Estimates for ideal, clean interfaces

compound; theory; remark; work of separation [J/m²]
Pnma SrHfO3(010) on P4/nmm LaSF(001); surrogate r²SCAN+rVV10; -; 1.21
tetragonal InGaAs₂(112) [zincblende (110)] on monoclinic Ba₂ZnO₃(001); surrogate r²SCAN+rVV10; -; 1.3
cubic LaPd₃(111) on orthorhombic CaSO₄(001); surrogate r²SCAN+rVV10; this method failed a lab check: work of separation; 0.53
MoO₂(010) (tugarinovite type)/Pd(111) interface; surrogate r²SCAN+rVV10; this method has passed no lab check, and failed one on pairs that react; 1.31
Hf(0001) on PtCoO2(11−20) (delafossite structure); surrogate r²SCAN+rVV10; this method has passed no lab check, and failed one on pairs that react; 4.8
CrSi2-type TaGe₂(10-10) on hexagonal YCu₅(10-10); surrogate r²SCAN+rVV10; -; 2.98
SnO(001) (litharge type)/Tl(0001) interface; surrogate r²SCAN+rVV10; this method failed a lab check: a work of adhesion's change between two substrates; 0.4
I4/m Zr5Te4(110) on Fm-3m Cu(100); surrogate r²SCAN+rVV10; -; 1.7